Machine-learning estimates, not calculations

With ML-estimated r²SCAN+rVV10, we obtain for an Imma BaAg2 (121)/P6/mmm TiB2 (10-11) stack a work of separation of 1.76 J/m².

With ML-estimated r²SCAN+rVV10, we obtain for I41/a HfGeO4(112) on I41/amd YPO4(100) a work of separation of 1.65 J/m².

With ML-estimated r²SCAN+rVV10, we obtain for a Fm-3m Cs2SnCl6 (111)/Pmn2_1 Cu2HgSiS4 (010) stack a work of separation of 0.25 J/m².

With ML-estimated r²SCAN+rVV10, we obtain for a P4/mmm CuAu (001)/C2/m Al2O3 (100) stack (remark: this method failed a lab check: work of separation) a work of separation of 1.11 J/m².

With ML-estimated r²SCAN+rVV10, we obtain for a P6_3/mmc Zr (0001)/P-3m1 SrMg2As2 (0001) stack (remark: this method failed a lab check: work of separation) a work of separation of 1.55 J/m².

With ML-estimated r²SCAN+rVV10, we obtain for R-3m KLaS2(10-14) on F-43m GaSb(110) a work of separation of 0.47 J/m².

With ML-estimated r²SCAN+rVV10, we obtain for an Imma BaAg2 (011)/Fd-3m TiW (110) [bcc (110)] stack a work of separation of 1.91 J/m².

With ML-estimated r²SCAN+rVV10, we obtain for Sb (0001) on ZrO2 (001) (tetragonal zirconia structure) (remark: this method failed a lab check: a work of adhesion's change between two substrates) a work of separation of 0.35 J/m².